Surrogate-model predictions

surrogate r2SCAN+rVV10 run on I4/mmm ZrAl3(101) on I4/mmm WSi2(001) finished: work of separation = 3.19 J m⁻²
surrogate r2SCAN+rVV10 run on TbHg(110) on trigonal SiO2(10-10) (remark: this method failed a lab check: work of separation) finished: work of separation = 3.03 J m⁻²